Predictions of a model fitted to DFT (not calculations):

ML-r2SCAN+rVV10 with HSE06 band edges run on Fm-3m InTe(111) on F-43m BeS(100), fit 2 (remark: this method failed a lab check) finished: Schottky barrier to the conduction band = 2.1 eV
ML-r2SCAN+rVV10 with HSE06 band edges run on BaTiO3(11-20) [R3m] contacted by Pt3Ge(112) [I4/mcm] (remark: this method failed a lab check) finished: Schottky barrier to the conduction band = 0.6 eV
ML-r2SCAN+rVV10 with HSE06 band edges run on BN(0001) [P6_3/mmc] contacted by CrB4(100) [Pnnm], lattice match 2 (remark: this method failed a lab check) finished: Schottky barrier to the conduction band = 2.1 eV
ML-r2SCAN+rVV10 with HSE06 band edges run on Al2TiO5(011) [Cmcm] contacted by RuAl(110) [Pm-3m], lattice match 2 (remark: this method failed a lab check) finished: Schottky barrier to the conduction band = 0.9 eV
ML-r2SCAN+rVV10 with HSE06 band edges run on AgAuF4(100) [I4/mcm] contacted by MoN(10-10) [P6_3mc] (remark: this method failed a lab check) finished: Schottky barrier to the conduction band = 1.1 eV
ML-r2SCAN+rVV10 with HSE06 band edges run on NaI(100) [Fm-3m] contacted by TmAu(110) [Pm-3m] (remark: this method failed a lab check; 4f levels left out) finished: Schottky barrier to the conduction band = 1.0 eV
ML-r2SCAN+rVV10 with HSE06 band edges run on SiO2(001) [I-42d] contacted by NbRu(110) [P4/mmm] (remark: this method failed a lab check) finished: Schottky barrier to the conduction band = 3.0 eV
ML-r2SCAN+rVV10 with HSE06 band edges run on SnO2(101) [P4_2/mnm] contacted by BaNb4O6(001) [P4/mmm] (remark: this method failed a lab check) finished: Schottky barrier to the conduction band = -0.2 eV
ML-r2SCAN+rVV10 with HSE06 band edges run on Ba2MgWO6(110) [Fm-3m] contacted by NbGe2(10-10) [P6_222] (remark: this method failed a lab check) finished: Schottky barrier to the conduction band = 0.3 eV
ML-r2SCAN+rVV10 with HSE06 band edges run on C2/m TaAs2(100) on F-43m AlP(110) (remark: this method failed a lab check) finished: Schottky barrier to the conduction band = 0.7 eV
ML-r2SCAN+rVV10 with HSE06 band edges run on RuSi(110) [P2_13] contacted by AuSn4(110) [Ccce] (remark: this method failed a lab check) finished: Schottky barrier to the conduction band = 0.4 eV
ML-r2SCAN+rVV10 with HSE06 band edges run on ScAl3N4(010) [Cm] [wurtzite (11-20)] contacted by TbAs(100) [Fm-3m] (remark: this method failed a lab check; 4f levels left out) finished: Schottky barrier to the conduction band = 2.4 eV
ML-r2SCAN+rVV10 with HSE06 band edges run on MgGeAs2(110) [I-42d] contacted by Ti(10-11) [P6_3/mmc] (remark: this method failed a lab check) finished: Schottky barrier to the conduction band = 0.6 eV
ML-r2SCAN+rVV10 with HSE06 band edges run on CaAgP(10-10) [P-62m] contacted by NbP(001) [I4_1md] (remark: this method failed a lab check) finished: Schottky barrier to the conduction band = 0.0 eV
ML-r2SCAN+rVV10 with HSE06 band edges run on Ca3BiN(100) [Pm-3m] contacted by Au(111) [Fm-3m] (remark: this method failed a lab check) finished: Schottky barrier to the conduction band = 1.0 eV
ML-r2SCAN+rVV10 with HSE06 band edges run on La2O3(0001) [P-3m1] contacted by Ni3B(010) [Pnma] (remark: this method failed a lab check) finished: Schottky barrier to the conduction band = 2.0 eV
ML-r2SCAN+rVV10 with HSE06 band edges run on ZnSnAs2(110) [I-42d] contacted by Ni3N(0001) [P6_322] (remark: this method failed a lab check) finished: Schottky barrier to the conduction band = 0.0 eV
ML-r2SCAN+rVV10 with HSE06 band edges run on CaO(100) [Fm-3m] contacted by Nb3Au(111) [Pm-3n] (remark: this method failed a lab check) finished: Schottky barrier to the conduction band = 1.4 eV
ML-r2SCAN+rVV10 with HSE06 band edges run on SrF2(111) [Fm-3m] contacted by PtSn2(111) [Fm-3m] (remark: this method failed a lab check) finished: Schottky barrier to the conduction band = 3.2 eV
ML-r2SCAN+rVV10 with HSE06 band edges run on Pm-3m TiRe(100) on P42/mnm SnO2(100), fit 2 (remark: this method failed a lab check) finished: Schottky barrier to the conduction band = -0.5 eV
ML-r2SCAN+rVV10 with HSE06 band edges run on Cu2ZnSnSe4(100) [I-4] contacted by YB2(10-11) [P6/mmm] (remark: this method failed a lab check) finished: Schottky barrier to the conduction band = 0.1 eV
ML-r2SCAN+rVV10 with HSE06 band edges run on TiO2(100) [P4_2/mnm] contacted by TbMg(100) [Pm-3m] (remark: this method failed a lab check; 4f levels left out) finished: Schottky barrier to the conduction band = 0.5 eV
ML-r2SCAN+rVV10 with HSE06 band edges run on BeO(0001)B [P6_3mc] contacted by ZrMo2(111) [Fd-3m], lattice match 3 (remark: this method failed a lab check) finished: Schottky barrier to the conduction band = 4.5 eV
ML-r2SCAN+rVV10 with HSE06 band edges run on BeO(0001)A [P6_3mc] contacted by ScPd3(111) [Pm-3m] (remark: this method failed a lab check) finished: Schottky barrier to the conduction band = 5.1 eV
ML-r2SCAN+rVV10 with HSE06 band edges run on ZnTiO3(0001) [R-3] contacted by NbGa3(101) [I4/mmm] (remark: this method failed a lab check) finished: Schottky barrier to the conduction band = 1.0 eV
ML-r2SCAN+rVV10 with HSE06 band edges run on I4/mcm W5Si3(101) on I41/a NbO2(100) (remark: this method failed a lab check) finished: Schottky barrier to the conduction band = 0.5 eV
ML-r2SCAN+rVV10 with HSE06 band edges run on Pnma PtSi(100) on P-3m1 SrZn2As2(0001) (remark: this method failed a lab check) finished: Schottky barrier to the conduction band = 0.7 eV
ML-r2SCAN+rVV10 with HSE06 band edges run on In2Se3(10-10) [P6_1] contacted by Co2MnSi(110) [Fm-3m] (remark: this method failed a lab check) finished: Schottky barrier to the conduction band = 0.5 eV
ML-r2SCAN+rVV10 with HSE06 band edges run on LiNbO2(0001) [P6_3/mmc] contacted by RuB2(110) [Pmmn] (remark: this method failed a lab check) finished: Schottky barrier to the conduction band = 2.2 eV
ML-r2SCAN+rVV10 with HSE06 band edges run on BaF2(111) [Fm-3m] contacted by Nb5Si3(100) [I4/mcm], lattice match 2 (remark: this method failed a lab check) finished: Schottky barrier to the conduction band = 2.0 eV
ML-r2SCAN+rVV10 with HSE06 band edges run on RbTaO3(100) [Pm-3m] contacted by IrO2(101) [P4_2/mnm] (remark: this method failed a lab check) finished: Schottky barrier to the conduction band = 0.4 eV
ML-r2SCAN+rVV10 with HSE06 band edges run on P-6m2 MoC(11-20) on Fm-3m LaN(100), fit 2 (remark: this method failed a lab check) finished: Schottky barrier to the conduction band = -0.5 eV